Estimates from a network trained on simulations for real and hypothetical materials (not first-principles results):

CaBeSi$_2$As$_4$ (space group I-4), (210) facet | ML-r2SCAN | ionization potential 4.79 eV
MgIn2SnN4 (space group Pmn21), (110) surface | ML-r2SCAN+rVV10 | ionization potential 5.30 eV
KCoMn$_2$O$_6$ (space group P-31m), (0001) facet | ML-r2SCAN+U | ionization potential 3.66 eV
NaPaN$_2$ (space group I4$_1$/amd), (001) facet | ML-r2SCAN+rVV10 | ionization potential 2.88 eV